In place of calculations or measurements, all entries below give a machine-learned model's estimate of what the named method would yield. Some random noise has been added.

Modelling one Te atom in place of a host Ge atom located at the Ge(100)/In boundary (remark: an idealized interface) with ML-estimated r2SCAN, one finds that the segregation energy per dopant atom is -2.1 eV.
In ML-estimated HSE06, the total binding energy (energy released on assembling the neutral cluster from isolated neutral defects) associated with the vacancy-dopant cluster Al2V in diamond-cubic Ge (Fd-3m) is 1.45 eV.
The ML-estimated r2SCAN result for the best-site segregation energy (interface minus semiconductor interior) of N at a site normally held by Si at the Sr5Si3/SiGe(100) interface (remark: an idealized interface) is -3.6 eV.
When Al at a site normally held by Si at an interface site in the YSb/SiGe(110) stack (remark: an idealized interface) is treated with ML-estimated r2SCAN, the interface segregation energy (referenced to the dopant inside the semiconductor, negative if the best interface site attracts it) is -0.4 eV.
With the ML-estimated r2SCAN functional, the segregation energy for Te on the Ge sublattice at the interface between Ti (hcp) and Ge(100) (remark: an idealized interface) works out to -3.1 eV.
Applied to a single Sb atom replacing Ge in the interfacial region of MoSi2 (MoSi2 type)/Ge(100) (remark: an idealized interface), ML-estimated r2SCAN gives the bulk-to-interface segregation energy as -1.3 eV.
For the (Ge<sub>Zn</sub>–Au<sub>i</sub>) defect complex in ZnSe, we find the ML-estimated HSE06 pair binding energy for neutral pair from neutral constituents (energy cost of separating the pair) to be 1.65 eV.
